Compound; Space group; System; Functional; Result
Y2MgF8; Cmm2; evaluated at temperature T = 300 K; ML-r²SCAN; isotopically pure lattice thermal conductivity 3.02 W/(m K)
SrLaCrRuO6; P2/c; evaluated at temperature T = 300 K; ML-r²SCAN; isotopically pure lattice thermal conductivity 4.2 W/(m K)
Mg6Se7; P-3m1; -; ML-r²SCAN+rVV10; mean lattice thermal conductivity with one isotope of each element at 300 K by the Boltzmann equation in r2SCAN 2.38 W/(m K)
NiLa2O4; Fd-3m; evaluated at temperature T = 300 K; ML-r²SCAN+U; isotopically pure lattice thermal conductivity 4.0 W/(m K)